Sc3GaS6 (Cmc21), Ga on S's site by ML-DD-RSH-CAM (remark: further charges may be stable) -> transition level above valence band (0/-1) 2.37 eV